Learned estimates of DFT results for known or invented materials (not calculations):

ML-r²SCAN gives a neutral Vac_{Hf} center in FeHfN₂ (space group I4₁/amd, tetragonal) (Hf-rich growth conditions) a variation of the total magnetic moment of 1.17 μ_B.